Rough figures, taken from calculations and perturbed at random.

This section concerns a complex of a Sn dopant on a Zn site and a Sn dopant on a Zn site in B4 ZnO (remark: at or just beyond a band edge in HSE06), whose (+2/0) thermodynamic transition level above the valence band edge in approximate DFT-r2SCAN is about 2.1 eV.
The approximate DFT-r2SCAN result for the (-1/-2) thermodynamic transition level above the valence band edge of Ca on Al's site next to N on O's site in α-Al2O3 (R-3c) is about 3.7 eV.
Next is a complex of a Zn dopant on a Sn site and an In dopant on a Sn site in rutile SnO2 (P42/mnm, tetragonal) (remark: the host may rearrange around In_Sn–Zn_Sn(-1)), where approximate PBE0 puts the (-1/-2) thermodynamic transition level above the valence band edge at about 2.2 eV.
The approximate DFT-r2SCAN (-1/-2) thermodynamic transition level above the valence band edge for a complex of an O dopant on a N site and a C dopant on a Si site in beta-Si3N4 is 4.2 eV.
For a complex of a Mg vacancy and a N dopant on an O site in rock-salt MgO (remark: N_O–v_Mg can rearrange into a lower defect), approximate DFT-r2SCAN gives the (-1/-2) thermodynamic transition level above the valence band edge as 2.12 eV.
The approximate PBE0 functional places the (+1/-1) thermodynamic transition level above the valence band edge for a complex of interstitial O and a Si-on-N antisite in β-Si3N4 (remark: Si_N–O_i(+1) can rearrange into a lower defect; the host may rearrange around Si_N–O_i(+1); Si_N–O_i can rearrange into a lower defect) at about 2.15 eV.
Entry for a Zn-vacancy complex in c-Si: approximate DFT-HSE06 (-1/-2) thermodynamic transition level above the valence band edge = 1.10 eV.
In the approximate PBE0 description of a complex of a N dopant on an O site and a C dopant on an O site in m-HfO2 (remark: a level of C_O–N_O may be missing), the (+1/-3) thermodynamic transition level above the valence band edge is about 4.0 eV.
This section concerns a complex of interstitial H and a W dopant on a Hf site in HfZrO4 (Pc, monoclinic, ordered mixed crystal) (remark: some electrons of W_Hf–H_i(-3) may be the host's own), whose (-2/-3) thermodynamic transition level above the valence band edge in approximate DFT-r2SCAN is about 4.13 eV.
Within the approximate DFT-HSE06 approximation, the (+1/-1) thermodynamic transition level above the valence band edge for a complex of interstitial F and an Al dopant on a Ga site in wurtzite GaN (P63mc, hexagonal) (remark: Al_Ga–F_i can rearrange into a lower defect) takes the value 0.5 eV.
The (+2/+1) thermodynamic transition level above the valence band edge obtained with approximate PBE0 for a complex of an O vacancy and a Si dopant on an Y site in cubic Y2O3 (Ia-3, cubic) is about 4.9 eV.
With exchange and correlation described by approximate DFT-r2SCAN, the (+2/+1) thermodynamic transition level above the valence band edge for a complex of a substitutional P impurity and a substitutional O impurity in cubic diamond (C) is 0.05 eV.
Based on approximate DFT-r2SCAN, the (+2/+1) thermodynamic transition level above the valence band edge for a complex of a substitutional P impurity and a substitutional Al impurity in C (Fd-3m, cubic) is estimated at about -0.02 eV.
Note on a complex of an In dopant on a Ga site and a Cd dopant on a Ga site in wurtzite GaN: (0/-1) thermodynamic transition level above the valence band edge with approximate DFT-HSE06 is about 0.5 eV.
The table lists the approximate DFT-r2SCAN (+1/0) thermodynamic transition level above the valence band edge for a complex of an In vacancy and a Si dopant on an In site in cubic InP (F-43m, cubic) (remark: Si_In–v_In(+1) can rearrange into a lower defect; the host may rearrange around Si_In–v_In(+1); Si_In–v_In can rearrange into a lower defect) as about -0.06 eV.
Approximate DFT-HSE06 predicts the (+1/0) thermodynamic transition level above the valence band edge for F on C's site next to Ti on Si's site in 4H-SiC (P63mc) to be 1.95 eV.
We consider a Mg-vacancy complex in C (Fd-3m, cubic), for which the approximate DFT-r2SCAN (0/-1) thermodynamic transition level above the valence band edge is about 1.92 eV.
